Surrogate-model predictions for materials that may not exist (not calculations):

We ran ML-r2SCAN on Hf2MgO in R3m and found that its lowest principal unscreened plasma frequency is 2.21 eV. When Pt3Fe2 in P-3m1 is calculated with ML-r2SCAN, the lowest principal unscreened plasma frequency is 3.85 eV. When Al3RhCu3Si2 in P-62m is calculated with ML-r2SCAN, the lowest principal unscreened plasma frequency is 4.73 eV. We ran ML-r2SCAN on SnPtSc2 in P21/m and found that its lowest principal unscreened plasma frequency is 1.21 eV. We ran ML-r2SCAN on V4HfLa2Ge3 in P-4m2 and found that its lowest principal unscreened plasma frequency is 1.34 eV. We ran ML-r2SCAN on Zn3Au4AgCa2 in P-4m2 and found that its lowest principal unscreened plasma frequency is 4.89 eV. When Al6NiMg in P4/mmm is calculated with ML-r2SCAN, the lowest principal unscreened plasma frequency is 6.00 eV. When Ir2Y4Si in R-3m is calculated with ML-r2SCAN, the lowest principal unscreened plasma frequency is 2.99 eV. We ran ML-r2SCAN on Pd7Sb3 in C2/m and found that its lowest principal unscreened plasma frequency is 3.64 eV. When ordered Zr3.6Ti2.4AlSi2 in P3m1 is calculated with ML-r2SCAN, the lowest principal unscreened plasma frequency is 1.50 eV. We ran ML-r2SCAN on ZnIn5Sc6 in Immm and found that its lowest principal unscreened plasma frequency is 3.10 eV. When B5Ti2Bi5 in C2/m is calculated with ML-r2SCAN+rVV10, the lowest principal unscreened plasma frequency is 1.55 eV. We ran ML-r2SCAN on Al2Hf7C5 in R-3m and found that its lowest principal unscreened plasma frequency is 1.63 eV. When Bi3Au8La in R3m is calculated with ML-r2SCAN, the lowest principal unscreened plasma frequency is 1.98 eV. We ran ML-r2SCAN on RhPdSn6InTb3Sr2 in P4/mmm and found that its lowest principal unscreened plasma frequency is 2.31 eV. When NiPdRh12Au4 in Amm2 is calculated with ML-r2SCAN, the lowest principal unscreened plasma frequency is 3.65 eV. When Ir6CoB3 in P63mc is calculated with ML-r2SCAN, the lowest principal unscreened plasma frequency is 2.66 eV. We ran ML-r2SCAN on Ga2ZnInGe in Imm2 and found that its lowest principal unscreened plasma frequency is 5.04 eV. When RuZr2Si2 in C2/m is calculated with ML-r2SCAN, the lowest principal unscreened plasma frequency is 2.28 eV. When AuSn12Cd8Sc3 in Cmmm is calculated with ML-r2SCAN, the lowest principal unscreened plasma frequency is 3.44 eV. When Mo18Ag3Fe6Al4Zr in Cmmm is calculated with ML-r2SCAN, the lowest principal unscreened plasma frequency is 1.76 eV. We ran ML-r2SCAN on AgZr2Sc2 in I4/mmm and found that its lowest principal unscreened plasma frequency is 2.86 eV. We ran ML-r2SCAN on Cr5Ni in Cmmm and found that its lowest principal unscreened plasma frequency is 2.29 eV. We ran ML-r2SCAN on Sn2MgIrSr in P4/nmm and found that its lowest principal unscreened plasma frequency is 3.14 eV. When GaPt2Al2 in C2/c is calculated with ML-r2SCAN, the lowest principal unscreened plasma frequency is 3.77 eV. When Ag2RhTe in P4/mmm is calculated with ML-r2SCAN, the lowest principal unscreened plasma frequency is 3.86 eV. We ran ML-r2SCAN on InTaTi6 in R-3m and found that its lowest principal unscreened plasma frequency is 2.15 eV. When UAlS in P4/nmm is calculated with ML-r2SCAN+rVV10, the lowest principal unscreened plasma frequency is 1.22 eV. We ran ML-r2SCAN on Ga6RhFe5 in Cmmm and found that its lowest principal unscreened plasma frequency is 2.42 eV. We ran ML-r2SCAN on AuPt2C in P63/mmc and found that its lowest principal unscreened plasma frequency is 4.19 eV. When Zn2SrSi2 in I4/mmm is calculated with ML-r2SCAN, the lowest principal unscreened plasma frequency is 3.32 eV. When PdFe9Ge2 in Cmcm is calculated with ML-r2SCAN, the lowest principal unscreened plasma frequency is 4.39 eV.